Machine-learning estimates, not calculations

ML-estimated hybrid DFT (HSE06) predicts that the W-P pair (WHf–PO) in monoclinic HfO$_2$ (remark: shallow levels aren't counted) has a (−1/−2) thermodynamic transition level above the valence band edge of 5.03 eV.